Ho2AsICl2 (P-3m1) was studied in ML-r2SCAN, where its distance to the next valence band equals 0.018 eV.
SrMg2F6 (P-31m) was studied in ML-r2SCAN, where its distance to the next valence band equals 0.003 eV.
Within ML-r2SCAN+rVV10, C4H10Sb (P21/c) is found to have a distance to the next valence band of 0.000 eV.
Within ML-r2SCAN+rVV10, Tl2CdBr2Cl2 (Ama2) is found to have a distance to the next valence band of 0.208 eV.
Within ML-r2SCAN, AgPS (Pnma) is found to have a distance to the next valence band of 0.310 eV.
NaAl(CO3)2 (C2/c) was studied in ML-r2SCAN, where its distance to the next valence band equals 0.013 eV.
Li2Y3NpScBrO10 (P1) was studied in ML-r2SCAN, where its distance to the next valence band equals 0.159 eV.
ScTeO3(NO3) (Cmce) was studied in ML-r2SCAN+rVV10, where its distance to the next valence band equals 0.014 eV.
Ga2Se2S (Cmc21) was studied in ML-r2SCAN+rVV10, where its distance to the next valence band equals 0.058 eV.
Ba3TiAl10O20 (C2/m) was studied in ML-r2SCAN, where its distance to the next valence band equals 0.012 eV.
Within ML-r2SCAN, CsZnH3 (C2/m) is found to have a distance to the next valence band of 0.244 eV.
CaLaBiSe (R3m) was studied in ML-r2SCAN+rVV10, where its distance to the next valence band equals 0.003 eV.
Within ML-r2SCAN+rVV10, SbBiTe3 (P21/m) is found to have a distance to the next valence band of 0.168 eV.
SrIr(BO3)2 (R-3) was studied in ML-r2SCAN, where its distance to the next valence band equals 0.117 eV.
Within ML-r2SCAN, Na7NbO6 (P-3) is found to have a distance to the next valence band of 0.000 eV.
Within ML-r2SCAN+rVV10, C10H10F2Te2O4 (P21) is found to have a distance to the next valence band of 0.009 eV.